Surrogate-model predictions

ML-estimated r²SCAN+rVV10 run on TiSi2(001) [Fddd]/LuPd(110) [Pm-3m] junction finished: work of separation = 2.7 J/m²
ML-estimated r²SCAN+rVV10 run on AuZn(110) [Pm-3m]/CuInS2(101) [I-42d] junction (remark: this method failed a lab check: work of separation) finished: work of separation = 1.1 J/m²
ML-estimated r²SCAN+rVV10 run on Cu3Sn(001) [Pmmn]/ZnS(100) [F-43m] junction (remark: this method failed a lab check: work of separation) finished: work of separation = 0.89 J/m²
ML-estimated r²SCAN+rVV10 run on Y2BiO2(103) [I4/mmm]/MgGeO3(110) [C2/c] junction (remark: this method failed a lab check: work of separation) finished: work of separation = 1.32 J/m²
ML-estimated r²SCAN+rVV10 run on HfN(001) with a La(111) overlayer (remark: this method has passed no lab check, and failed one on pairs that react) finished: work of separation = 2.28 J/m²
ML-estimated r²SCAN+rVV10 run on HfGeO4(001) [I41/a]/CdO(100) [Fm-3m] junction finished: work of separation = 0.86 J/m²
ML-estimated r²SCAN+rVV10 run on Cr3C2(001) [Pnma]/PdSi(011) [Pnma] junction finished: work of separation = 3.4 J/m²
ML-estimated r²SCAN+rVV10 run on Ta3AlC2(0001) [P63/mmc]/HfN(100) [Fm-3m] junction finished: work of separation = 2.91 J/m²
ML-estimated r²SCAN+rVV10 run on Pt2Ge(10-11) [P-62m]/Hf2Si(001) [I4/mcm] junction finished: work of separation = 4.98 J/m²
ML-estimated r²SCAN+rVV10 run on CaMg2N2(0001) [P-3m1]/Mg3Sb2(0001) [P-3m1] junction finished: work of separation = 1.06 J/m²
ML-estimated r²SCAN+rVV10 run on Ta5B6(010) [Cmmm]/HfZrO4(001) [P21] [ferroelectric hafnia (100)] junction (remark: this method failed a lab check: work of separation) finished: work of separation = 1.58 J/m²
ML-estimated r²SCAN+rVV10 run on R-3m Ti8C5(01-12) on Fm-3m LaS(100) finished: work of separation = 1.57 J/m²
ML-estimated r²SCAN+rVV10 run on Ba3SiO5(001) [I4/mcm]/CdSe(11-20) [P63mc] junction finished: work of separation = 0.89 J/m²
ML-estimated r²SCAN+rVV10 run on P6/mmm ScB2(10-11) on P6/mmm MgB2(10-11) finished: work of separation = 4.7 J/m²
ML-estimated r²SCAN+rVV10 run on MoP2(111) [Cmc21]/TaP(001) [I41md] junction finished: work of separation = 4.39 J/m²
ML-estimated r²SCAN+rVV10 run on Hf3Si2(110) [P4/mbm]/PtCoO2(01-12) [R-3m] junction finished: work of separation = 4.12 J/m²
ML-estimated r²SCAN+rVV10 run on Fm-3m InTe(100) on P21/c NdS2(100) (remark: this method failed a lab check: work of separation) finished: work of separation = 0.55 J/m²
ML-estimated r²SCAN+rVV10 run on R-3m RbYS2(11-20) on P42/mnm TiO2(100) finished: work of separation = 0.48 J/m²
ML-estimated r²SCAN+rVV10 run on Cmcm Pd3S(001) on Pnma Cr3C(010) finished: work of separation = 4.3 J/m²
ML-estimated r²SCAN+rVV10 run on NdGa2(10-12) [P6/mmm]/Ca4Al6O13(100) [I-43m] junction (remark: this method failed a lab check: work of separation) finished: work of separation = 1.59 J/m²
ML-estimated r²SCAN+rVV10 run on R3m MoS2(0001) on Pmn21 AgCd2GaS4(110) finished: work of separation = 0.25 J/m²
ML-estimated r²SCAN+rVV10 run on P6/mmm SrPd5(0001) on Fm-3m Co(111) finished: work of separation = 3.3 J/m²
ML-estimated r²SCAN+rVV10 run on SrAgP(0001) [P63/mmc]/Th2N2Te(101) [I4/mmm] junction finished: work of separation = 1.39 J/m²
ML-estimated r²SCAN+rVV10 run on SrSn(010) [Cmcm]/K(110) [Im-3m] junction finished: work of separation = 0.31 J/m²
ML-estimated r²SCAN+rVV10 run on ZrO2(101) [P42/nmc]/InSiTe3(0001) [P-31m] junction finished: work of separation = 0.35 J/m²
ML-estimated r²SCAN+rVV10 run on P6/mmm LaGa2(10-12) on P4mm PbTiO3(210) (remark: this method failed a lab check: work of separation) finished: work of separation = 2.87 J/m²
ML-estimated r²SCAN+rVV10 run on Pm-3m TiIr3(100) on P63/mmc PtSn(10-11) finished: work of separation = 3.67 J/m²
ML-estimated r²SCAN+rVV10 run on P-3m1 Mg3Sb2(0001) on Pnma Sb2S3(100) finished: work of separation = 0.55 J/m²
ML-estimated r²SCAN+rVV10 run on BiOF(001) [P4/nmm]/LaCuO2(01-12) [R-3m] junction finished: work of separation = 0.78 J/m²
ML-estimated r²SCAN+rVV10 run on LaFeO3(100) [Pnma]/HgCdTe2(100) [P-4m2] [zincblende (110)] junction finished: work of separation = 0.69 J/m²
ML-estimated r²SCAN+rVV10 run on Ba5Ta4O15(0001) [P-3m1]/Bi2Te3(0001) [R-3m] junction finished: work of separation = 0.28 J/m²
ML-estimated r²SCAN+rVV10 run on Pd3Sn(110) [Pm-3m]/AgIn5Se8(001) [P-42m] junction (remark: this method failed a lab check: work of separation) finished: work of separation = 1.45 J/m²